Approximate values from a learned model:

## Pt5GeSi (Imma)
ML-r2SCAN results
ε2^inter(2 eV): 32.2